Within ML-r²SCAN with hybrid band edges, the GaN/Tm0.9Pr0.1O1.5 interface (remark: a learned potential made the glass; this method failed a lab check; 4f levels left out) is found to have a CBO (Tm0.9Pr0.1O1.5 minus GaN) of 1.4 eV. Within ML-DFT-r2SCAN, amorphous germanium-silicon-sulfur (38 at.% Ge, 17 at.% Si and 45 at.% S) (remark: a learned potential made the glass) is found to have a dielectric constant κ (static) of 12. La2RhAl in R-3m was studied in ML-r²SCAN, quasi-harmonic to first order, where its mean linear thermal expansion coefficient at 300 K from r2SCAN equals 11 ×10⁻⁶ K⁻¹. Within ML-r²SCAN with HSE06 band edges, a film of Ru2Si on BeTe(001) (remark: this method failed a lab check) is found to have an n-type Schottky barrier of 2.1 eV. Within ML-DFT-r2SCAN, LaAl(BO3)2 in R-3 (at a temperature of 300 K) is found to have an isotopically pure κph of 5 W/(m·K). A dilute Si solute in C in P63/mmc was studied in ML-r²SCAN+rVV10, where its impurity solution energy relative to its pure element equals 4.6 eV. Within ML-r²SCAN+rVV10, a film of ThSe2(100) (Pnma) on TaNi2(112) (I4/mmm), lattice match 2 (remark: this method failed a lab check) is found to have a work per unit area to separate the interface into two free surfaces of 2.1 J/m². A neutral Re vacancy in TiAlRe2 in Fm-3m (Re-rich) was studied in ML-DFT-r2SCAN, where its E_form equals 0.7 eV. Within ML-r²SCAN with HSE06 band edges, a P-for-Si substitution (P_Si) in BaSi2O2N2 in Pbcn (remark: further charges may be stable) is found to have a (0/+1) donor level above the valence band of 4.4 eV. Within ML-DFT-r2SCAN, the (100) surface of ScCuSb2 in P4/nmm is found to have a surface energy per unit area of 0.8 J/m². Within ML-r²SCAN with HSE06 band edges, a Zr-for-Y substitution (Zr_Y) in YSc2N3 in P-3m1 (remark: further charges may be stable) is found to have a (-1/0) acceptor level above the valence band of 1.3 eV. Within ML-r²SCAN with HSE06 band edges, a Zr-for-Nb substitution (Zr_Nb) in Cu6TaNbSe8 in F-43m (optimal growth conditions for forming the defect) (remark: further charges may be stable) is found to have a formation energy (EF = Eg/2) of 0.3 eV.